Values estimated by a neural network

SrGe0.5Hf0.5O3/Ba0.5Pb0.5Sn0.25Ti0.75O3 heterostructure, pseudomorphic on SrTiO3(001) by an ML model of a dielectric-dependent hybrid + spin-orbit coupling (remark: this method failed a lab check) -> CBM of the second layer relative to the first layer -3.10 eV
Be9 Nb1 Pt3 Ti16 V3(103) (space group P-4m2, No. 115) by ML-r2SCAN -> work function Φ 3.86 eV
Se2 Sr1 Zn1 (space group P-4m2, No. 115), strontium-site aluminum by ML-HSE06 (remark: further charges may be stable) -> trap level Et − Ev (+/0) 2.01 eV
Ge2 Pd1 Rh3 (space group Pmc21, No. 26) by ML-r2SCAN -> bulk elastic modulus 203 GPa
Ac1 Br1 Cl1 F1 (space group R3m, No. 160) by ML-r²SCAN+rVV10 -> predicted bandgap 5.24 eV
tetragonal CdZnTe2(100) [zincblende (110)] contacted by monoclinic CoGe(001) by ML-r²SCAN+rVV10 with HSE06 band edges (remark: this method failed a lab check) -> Schottky barrier to the conduction band 0.74 eV
C6H4CuN6O4 (space group C2/m) by ML-r2SCAN (remark: without LO-TO splitting) -> highest-frequency Γ mode without LO–TO splitting 3250 cm^-1
Re3 W1 Zr2 (space group P63/mmc, No. 194) by ML-PBEsol -> predicted bandgap 0.00 eV